Estimates for ideal, clean interfaces

Fm-3m TiN(100) on P4/mmm CuAu(110) | ML-estimated r²SCAN+rVV10 | work of separation: 1.65 J/m²
orthorhombic AuSn4(110)/trigonal SrMg2Sb2(10-11) | ML-estimated r²SCAN+rVV10 (remark: this method failed a lab check: work of separation) | work of separation: 0.7 J/m²
Pm-3m HfIr3(111) on P63/mmc Cr2AlC(0001) | ML-estimated r²SCAN+rVV10 | work of separation: 6.28 J/m²
hexagonal Nb2GaC(0001)/orthorhombic TlI(010) | ML-estimated r²SCAN+rVV10 (remark: this method failed a lab check: work of separation) | work of separation: 1.22 J/m²
Fddd TiSi2(010) on Pm-3m LuPd(110) | ML-estimated r²SCAN+rVV10 | work of separation: 2.66 J/m²
orthorhombic GeSe(100)/orthorhombic BaZnOS(011) | ML-estimated r²SCAN+rVV10 | work of separation: 0.59 J/m²
rhombohedral PtCoO2(11-20)/tetragonal Zr3GeO8(103) | ML-estimated r²SCAN+rVV10 (remark: this method failed a lab check: work of separation) | work of separation: 2.05 J/m²
P63/mmc Mo2GaC(10-10) on Ibam Ba2ZnBi2(011) | ML-estimated r²SCAN+rVV10 (remark: this method failed a lab check: work of separation) | work of separation: 1.07 J/m²
Pnnm Zr2Se(010) on R3m InSe(0001) | ML-estimated r²SCAN+rVV10 (remark: this method failed a lab check: work of separation) | work of separation: 1.65 J/m²
Pm-3m HoTl(111) on Pm-3m TbHg(100) | ML-estimated r²SCAN+rVV10 | work of separation: 2.6 J/m²
cubic YAg(110)/tetragonal PtS(101) | ML-estimated r²SCAN+rVV10 (remark: this method failed a lab check: work of separation) | work of separation: 2.81 J/m²
F-43m YNiSb(100) on P42/mnm MgF2(100) | ML-estimated r²SCAN+rVV10 | work of separation: 0.64 J/m²